Learned estimates of DFT results for known or invented materials (not calculations).

When Pm-3m CoGa(110) on P-62m SrAgAs(10-10) is calculated with ML-r2SCAN+rVV10 with HSE06 band edges (remark: this method failed a lab check), the n-SBH is 0.0 eV.

When hexagonal Ti(0001) on an orthorhombic Ag$_3$PS$_4$(010) substrate, coincidence cell 2 is calculated with ML-r2SCAN+rVV10 with HSE06 band edges (remark: this method failed a lab check), the n-SBH is 1.3 eV.

We ran ML-r2SCAN+rVV10 with HSE06 band edges on Fd-3m LiGa(110) on C2/c SrSiO3(11-1) (remark: this method failed a lab check) and found that its n-SBH is 1.5 eV.

We ran ML-r2SCAN+rVV10 with HSE06 band edges on P63/mmc Ti(0001) on F-43m CdS(110) (remark: this method failed a lab check) and found that its n-SBH is -0.1 eV.

When α2-Ti$_3$Al(0001) on a tetragonal Pr$_2$O$_2$Te(101) substrate is calculated with ML-r2SCAN+rVV10 with HSE06 band edges (remark: this method failed a lab check; 4f levels left out), the n-SBH is 0.4 eV.

When cubic LaNi$_2$(110) on a rhombohedral LaAlO$_3$(11$\bar{2}$0) substrate is calculated with ML-r2SCAN+rVV10 with HSE06 band edges (remark: this method failed a lab check), the n-SBH is 1.2 eV.

We ran ML-r2SCAN+rVV10 with HSE06 band edges on D022 NbGa$_3$(001) on an orthorhombic AgCuS(010) substrate (remark: this method failed a lab check) and found that its n-SBH is 0.5 eV.

When hexagonal Ti(10$\bar{1}$1) on a cubic CdF$_2$(110) substrate is calculated with ML-r2SCAN+rVV10 with HSE06 band edges (remark: this method failed a lab check), the n-SBH is 0.0 eV.

We ran ML-r2SCAN+rVV10 with HSE06 band edges on hexagonal TaSi$_2$(0001) on a rhombohedral Bi$_2$Te$_3$(0001) substrate (remark: this method failed a lab check) and found that its n-SBH is -0.7 eV.

We ran ML-r2SCAN+rVV10 with HSE06 band edges on α-Ga(001) on an orthorhombic PbBi$_2$S$_4$(100) substrate (remark: this method failed a lab check) and found that its n-SBH is -0.2 eV.

When P63/mmc Mg(0001) on I-42d ZnSnP2(110), fit 4 is calculated with ML-r2SCAN+rVV10 with HSE06 band edges (remark: this method failed a lab check), the n-SBH is 0.7 eV.

When Fm-3m ZrN(100) on R-3m Bi2Te2Se(0001) is calculated with ML-r2SCAN+rVV10 with HSE06 band edges (remark: this method failed a lab check), the n-SBH is -1.0 eV.